Rough figures, taken from calculations and perturbed at random

With approximate HSE06, we obtain for Na at a site normally held by Ca and a single F interstitial side by side in fluorite CaF2 (remark: the host may rearrange around F_i(+1)) a stabilization energy of the pair in Na_Ca(0) + F_i(+1) → Na_Ca–F_i(+1) of 0.26 eV. Calculations on one H atom in an interstitial position directly beside substitutional Mg on the Al site in alpha-Al2O3 with approximate HSE06 yield an association energy for Mg_Al(-1) + H_i(-1) → Mg_Al–H_i(-2) of -0.42 eV. Calculations on Ga in place of one Si atom paired with a Cu atom at an interstitial site in α-quartz SiO2 with approximate HSE06 (remark: the host may rearrange around Ga_Si–Cu_i(-2); the host may rearrange around Cu_i(-1)) yield a binding energy (positive if they attract) (Ga_Si(-1) + Cu_i(-1) → Ga_Si–Cu_i(-2)) of -0.08 eV. Calculations on the Sb_Sn-V_Sn complex in cassiterite (SnO2) with approximate HSE06 (remark: Sb_Sn–v_Sn(+1) can rearrange into a lower defect; the host may rearrange around Sb_Sn–v_Sn(+1); Sb_Sn–v_Sn can rearrange into a lower defect; v_Sn(0) can rearrange into a lower defect; the host may rearrange around v_Sn(0); v_Sn can rearrange into a lower defect) yield a defect-pair binding energy for Sb_Sn(+1) + v_Sn(0) → Sb_Sn–v_Sn(+1) of 0.54 eV. With approximate HSE06, we obtain for B occupying one Mg site directly beside the Sc-on-Mg substitution in MgO (Fm-3m) a fixed-charge binding energy for B_Mg(+1) + Sc_Mg(+1) → B_Mg–Sc_Mg(+2) of 0.06 eV. With approximate HSE06, we obtain for a F_C substitution next to germanium substituting for silicon in 4H-SiC a binding energy associated with F_C(+3) + Ge_Si(0) → F_C–Ge_Si(+3) of 0.26 eV. With approximate HSE06, we obtain for a complex of one Ca atom in place of a host Ga atom and a single Be atom replacing Ga at nearest-neighbour separation in β-Ga2O3 (C2/m) an energy released by the reaction Be_Ga(-1) + Ca_Ga(-1) → Be_Ga–Ca_Ga(-2) of -0.36 eV. Calculations on a vacancy left by a missing Sc atom immediately neighbouring an interstitial H atom in bixbyite Sc2O3 with approximate HSE06 (remark: the host may rearrange around v_Sc–H_i(+1)) yield a binding energy for v_Sc(0) + H_i(+1) → v_Sc–H_i(+1) of 1.34 eV. With approximate HSE06, we obtain for a nearest-neighbor pair of a sulfur atom occupying a nitrogen site and carbon in place of one nitrogen atom in wurtzite AlN a defect-pair binding energy for C_N(0) + S_N(+1) → C_N–S_N(+1) of 0.02 eV. Calculations on interstitial H immediately neighbouring an interstitial H atom in rutile TiO2 with approximate HSE06 (remark: sensitive to the host's soft mode) yield a fixed-charge binding energy for H_i(0) + H_i(0) → H_i–H_i(0) of -0.08 eV. Calculations on N substituting for O paired with the H interstitial at nearest-neighbour distance in rutile GeO2 with approximate HSE06 yield an association energy for N_O(0) + H_i(+1) → N_O–H_i(+1) of 0.26 eV. With approximate HSE06, we obtain for Y at a site normally held by Hf directly beside Ga substituting for Hf in Hf0.5Zr0.5O2 in hafnia's polar orthorhombic form, with Hf and Zr in alternate (001) planes a binding energy (positive if they attract) (Ga_Hf(-1) + Y_Hf(-1) → Ga_Hf–Y_Hf(-2)) of -0.1 eV. With approximate HSE06, we obtain for a complex of the Cu interstitial and the Y-on-Hf substitution at nearest-neighbour separation in monoclinic HfO2 (P21/c) an energy gain upon Y_Hf(-1) + Cu_i(-1) → Y_Hf–Cu_i(-2) of 0.73 eV. With approximate HSE06, we obtain for a complex of Zn at an In site and a vacancy on the In site in bixbyite In2O3 (Ia-3) (remark: Zn_In–v_In(-4) may not be converged) a binding energy when E_F lies at the conduction band's bottom of -0.9 eV. With approximate HSE06, we obtain for the In-on-Si substitution paired with an interstitial H atom at nearest-neighbour distance in silicon a binding energy (positive if they attract) (Fermi level at mid-gap) of 1.22 eV. With approximate HSE06, we obtain for the nearest-neighbour configuration of one N atom in place of a host O atom and substitutional Sr on the La site in hexagonal La2O3 (remark: the host may rearrange around N_O–Sr_La(+2); the host may rearrange around N_O(+3); N_O(+3) may not be converged) a binding energy (positive if they attract) (N_O(+3) + Sr_La(-1) → N_O–Sr_La(+2)) of 0.85 eV. With approximate HSE06, we obtain for a single N vacancy with H at an interstitial site as its nearest neighbour in h-BN a binding energy (positive if they attract) (v_N(0) + H_i(-1) → v_N–H_i(-1)) of 1.54 eV. With approximate HSE06, we obtain for Mg on C's site next to Mg on C's site in diamond a pair binding energy for a Fermi level at the conduction band's bottom of -0.42 eV. Calculations on the V_Si-V_Si pair in zinc-blende SiGe (F-43m) (an ordered alloy) with approximate HSE06 (remark: v_Si–v_Si(0) can rearrange into a lower defect; v_Si–v_Si can rearrange into a lower defect) yield a binding energy evaluated at mid-gap of 0.45 eV. With approximate HSE06, we obtain for substitutional germanium on the silicon sublattice next to a hydrogen atom at an interstitial site in beta-Si3N4 a defect-pair binding energy for Ge_Si(0) + H_i(+1) → Ge_Si–H_i(+1) of -0.27 eV. With approximate HSE06, we obtain for a vacant zinc site next to a vacancy on the zinc site in zincite (ZnO) (remark: the host may rearrange around v_Zn–v_Zn(0)) a binding energy, neutral complex from neutral partners of 1.77 eV. With approximate HSE06, we obtain for a single Mg atom replacing Ga and the Ga vacancy side by side in zinc-blende GaP (remark: Mg_Ga–v_Ga can rearrange into a lower defect; v_Ga can rearrange into a lower defect) a complex binding energy with E_F at mid-gap of -0.4 eV. With approximate HSE06, we obtain for a complex of substitutional Be on the Ga sublattice and Ga at an As site in ZB GaAs a binding energy (positive if they attract) (Fermi level at the valence band's top) of 0.44 eV. Calculations on the Al-on-Ga substitution directly beside B on the Ga sublattice in wurtzite GaN with approximate HSE06 yield a complex binding energy for total charge 0 of -0.43 eV. With approximate HSE06, we obtain for O on As's site next to Te on As's site in zinc-blende AlAs an association energy for O_As(+1) + Te_As(+1) → O_As–Te_As(+2) of 0.01 eV. Calculations on a missing In atom beside Zn on the Ga site in InGaZnO4 (P2/m) (an ordered alloy) with approximate HSE06 (remark: Zn_Ga–v_In(0) can rearrange into a lower defect; the host may rearrange around Zn_Ga–v_In(0); Zn_Ga–v_In can rearrange into a lower defect; the host may rearrange around v_In(0)) yield a charge-neutral pair binding energy of 0.61 eV. With approximate HSE06, we obtain for the Si_Hf-Y_Hf pair in hafnon (HfSiO4) a binding energy (positive if they attract) (Si_Hf(+1) + Y_Hf(-1) → Si_Hf–Y_Hf(0)) of 0.52 eV. Calculations on nitrogen on the germanium site beside gallium substituting for germanium in germanium with approximate HSE06 yield a binding energy associated with Ga_Ge(-1) + N_Ge(0) → Ga_Ge–N_Ge(-1) of 0.62 eV.